La₁₅MoO₁₆Se₃S₈Cl (Pm), (120) slab, from the bulk band edges | ML-DFT-r2SCAN | ionization potential (IP): 4.25 eV
Cs₃Bi₂CuS₅ (R3m), (0001) slab, from the bulk band edges | ML-DFT-r2SCAN | ionization potential (IP): 2.16 eV
NaFeO₂ (R3̄m), (0001) slab, from the bulk band edges | ML-DFT-HSE06 | ionization potential (IP): 2.45 eV
LiAgGa2Te4 (I-4), (102) surface, from the bulk band edges | ML-DFT-r2SCAN | ionization potential (IP): 5.35 eV
TmCrS₃ (Pnma), (121) slab, from the bulk band edges | ML-DFT-HSE06 (remark: 4f levels left out) | ionization potential (IP): 6.63 eV
Mg₄TeO₃ (R3m), (112̄0) slab, from the bulk band edges | ML-DFT-HSE06 | ionization potential (IP): 4.35 eV
Ga₂AlCuO₆ (C2/c), (001) slab, from the bulk band edges | ML-r2SCAN+U | ionization potential (IP): 7.43 eV
Rb₂GeS₃ (C2/m), (100) slab, from the bulk band edges | ML-DFT-HSE06 | ionization potential (IP): 5.22 eV
BaAl2Ge2O8 (P-3), (0001) surface, from the bulk band edges | ML-DFT-HSE06 | ionization potential (IP): 6.33 eV
Al₂GeO₅ (Cmcm), (011) slab, from the bulk band edges | ML-DFT-HSE06 | ionization potential (IP): 8.36 eV
BiCuOS (P4/nmm), (102) slab, from the bulk band edges | ML-DFT-HSE06 | ionization potential (IP): 4.81 eV
CaZnP₂O₇ (P1̄), (001) slab, from the bulk band edges | ML-r2SCAN+U | ionization potential (IP): 8.15 eV
NaVB₃S₇ (Im3̄), (100) slab, from the bulk band edges | ML-r2SCAN+rVV10 | ionization potential (IP): 5.73 eV
BaPdMoO₆ (P312), (112̄0) slab, from the bulk band edges | ML-DFT-HSE06 | ionization potential (IP): 7.58 eV
Sc(SeO3)Cl (P-1), (001) surface, from the bulk band edges | ML-DFT-r2SCAN | ionization potential (IP): 7.85 eV
CuF (Pnma), (001) slab, from the bulk band edges | ML-DFT-HSE06 | ionization potential (IP): 5.92 eV
SrCu₂O₄ (I4₁/a), (101) slab, from the bulk band edges | ML-DFT-HSE06 | ionization potential (IP): 5.37 eV
Al₄SnO₈ (C2/m), (201̄) slab, from the bulk band edges | ML-DFT-r2SCAN | ionization potential (IP): 9.33 eV
Zn₂GaSbO₆ (I4/m), (310) slab, from the bulk band edges | ML-DFT-r2SCAN | ionization potential (IP): 7.56 eV
Mg4V2O9 (P-3c1), (0001) surface, from the bulk band edges | ML-DFT-r2SCAN | ionization potential (IP): 5.56 eV
SrPt₂S₃ (P4₁2₁2), (100) slab, from the bulk band edges | ML-DFT-HSE06 | ionization potential (IP): 5.05 eV
CaMoO4 (I41/amd), (100) surface, from the bulk band edges | ML-DFT-r2SCAN | ionization potential (IP): 8.18 eV
Zn2MoSiN4 (Cm), (010) surface, from the bulk band edges | ML-DFT-HSE06 | ionization potential (IP): 4.62 eV
Ag2CdSiS4 (I-42m), (110) surface, from the bulk band edges | ML-DFT-HSE06 | ionization potential (IP): 6.48 eV
H2TeSe2 (R-3m), (10-17) surface, from the bulk band edges | ML-r2SCAN+rVV10 | ionization potential (IP): 5.14 eV
RbCdGeAs₂ (P1̄), (010) slab, from the bulk band edges | ML-DFT-HSE06 | ionization potential (IP): 3.78 eV
MnCu₂Si₄Se₂S₈ (C2), (131̄) slab, from the bulk band edges | ML-DFT-r2SCAN | ionization potential (IP): 5.89 eV
SnP2O3I8 (P-1), (1-11) surface, from the bulk band edges | ML-r2SCAN+rVV10 | ionization potential (IP): 6.21 eV
InBr₂Cl (C2), (102̄) slab, from the bulk band edges | ML-r2SCAN+rVV10 | ionization potential (IP): 7.86 eV
Ca₂AlTaO₆ (Fm3̄m), (111) slab, from the bulk band edges | ML-DFT-r2SCAN | ionization potential (IP): 4.79 eV
NiZrO3 (R-3), (01-12) surface, from the bulk band edges | ML-DFT-HSE06 | ionization potential (IP): 6.64 eV
CsErSiO4 (P212121), (010) surface, from the bulk band edges | ML-r2SCAN+rVV10 (remark: 4f levels left out) | ionization potential (IP): 5.52 eV